Estimates for ideal, clean interfaces

When F-43m ZnS(111)A on Fm-3m CdF2(111) is calculated with ML-predicted r²SCAN+rVV10, the work of separation is 1 J/m^2.
When LaMg(110) grown on Mg₂Sn(110) is calculated with ML-predicted r²SCAN+rVV10 (remark: this method failed a lab check: work of separation), the work of separation is 1.5 J/m^2.
When BeF₂(101̄1) grown on ZnSe(110) is calculated with ML-predicted r²SCAN+rVV10, the work of separation is 0.3 J/m^2.
We ran ML-predicted r²SCAN+rVV10 on V(110) grown on Cu₂ZnSiS₄(010) (remark: this method failed a lab check: work of separation) and found that its work of separation is 2 J/m^2.
We ran ML-predicted r²SCAN+rVV10 on P3221 CaIr2P2(10-10) on I41/a HfGeO4(001) and found that its work of separation is 1.5 J/m^2.
When ε-GaSe(0001) grown on AlP(111)A is calculated with ML-predicted r²SCAN+rVV10, the work of separation is 0.4 J/m^2.
When RbSmSe₂(101̄1) grown on AgBr(100) is calculated with ML-predicted r²SCAN+rVV10, the work of separation is 0.5 J/m^2.
When InSe(0001) (P6₃/mmc) grown on CaPtO₃(001) is calculated with ML-predicted r²SCAN+rVV10, the work of separation is 0.3 J/m^2.
We ran ML-predicted r²SCAN+rVV10 on IrGe(101) grown on CaMg₂Bi₂(0001) (remark: this method failed a lab check: work of separation) and found that its work of separation is 1.6 J/m^2.
We ran ML-predicted r²SCAN+rVV10 on HoRh(110) grown on NiSi₂(110) and found that its work of separation is 3 J/m^2.
When Pd(111) grown on ZnF₂(100) is calculated with ML-predicted r²SCAN+rVV10 (remark: this method failed a lab check: work of separation), the work of separation is 0.6 J/m^2.
We ran ML-predicted r²SCAN+rVV10 on Pm-3m RuAl(100) on I41/amd LuVO4(110) (remark: this method failed a lab check: work of separation) and found that its work of separation is 1.7 J/m^2.
We ran ML-predicted r²SCAN+rVV10 on In(101) grown on Sb₂Te₃(0001) (remark: this method failed a lab check: work of separation) and found that its work of separation is 0.5 J/m^2.
We ran ML-predicted r²SCAN+rVV10 on P63/mcm Nb5N6(0001) on Pm-3m LaZn(100) and found that its work of separation is 2.1 J/m^2.
We ran ML-predicted r²SCAN+rVV10 on P21/m Ir4Si5(001) on R-3m RbHoSe2(11-20) (remark: this method failed a lab check: work of separation) and found that its work of separation is 1.2 J/m^2.
We ran ML-predicted r²SCAN+rVV10 on HoHg(110) grown on SnSe(100) (Pnma) (remark: this method failed a lab check: work of separation) and found that its work of separation is 1.5 J/m^2.